Machine-learning estimates, not calculations

Fd-3m HfMo2 (100)/P-3m1 SrMg2As2 (0001)
functional: estimated r²SCAN+rVV10
remark: this method failed a lab check: work of separation
work of interfacial separation: 2.38 J/m²

P63/mmc Ru(10-10) on Fd-3m LiGa(100)
functional: estimated r²SCAN+rVV10
work of interfacial separation: 3.07 J/m²

P63/mmc MgMoN2 (10-12)/F-43m ZnSe (100)
functional: estimated r²SCAN+rVV10
work of interfacial separation: 1.05 J/m²

Pm-3m YPt3 (100)/I-42d MgGeAs2 (110)
functional: estimated r²SCAN+rVV10
remark: this method failed a lab check: work of separation
work of interfacial separation: 2.79 J/m²

Fm-3m LaMg3 (110)/C2/c Cu6Sn5 (001)
functional: estimated r²SCAN+rVV10
work of interfacial separation: 2.11 J/m²

Fd-3m ZrW2 (111)/R-3m NaRhO2 (0001)
functional: estimated r²SCAN+rVV10
remark: this method failed a lab check: work of separation
work of interfacial separation: 1.96 J/m²

P42/mnm MnO2(100) on R3c LiTaO3(11-20)
functional: estimated r²SCAN+rVV10
work of interfacial separation: 2.9 J/m²

Fm-3m Mg2Si (111)/R-3c Ga2O3 (0001)
functional: estimated r²SCAN+rVV10
work of interfacial separation: 1.84 J/m²

P6/mmm TaB2 (10-11)/Fm-3m GeTe (110)
functional: estimated r²SCAN+rVV10
remark: this method failed a lab check: work of separation
work of interfacial separation: 1.33 J/m²

Pbam Y4C5 (100)/I41md NbAs (001)
functional: estimated r²SCAN+rVV10
work of interfacial separation: 2.47 J/m²

Cmcm HfTe5 (010)/Cmcm YSi (001)
functional: estimated r²SCAN+rVV10
work of interfacial separation: 0.96 J/m²

Fm-3m Pt (111)/Pm-3n Mo3Ge (100)
functional: estimated r²SCAN+rVV10
work of interfacial separation: 4.64 J/m²

Pm-3m BaMoO3 (110)/Fm-3m CdO (100)
functional: estimated r²SCAN+rVV10
remark: this method failed a lab check: work of separation
work of interfacial separation: 1.69 J/m²

Pmmn Cu3Al(100) on P-31c Ti6O(0001)
functional: estimated r²SCAN+rVV10
work of interfacial separation: 3.97 J/m²

Fm-3m DyH2 (111)/P63/mmc Zr (10-11)
functional: estimated r²SCAN+rVV10
work of interfacial separation: 2.14 J/m²

P-3m1 Ta2C(10-10) on P42/mnm GeO2(100)
functional: estimated r²SCAN+rVV10
remark: this method failed a lab check: work of separation
work of interfacial separation: 4.65 J/m²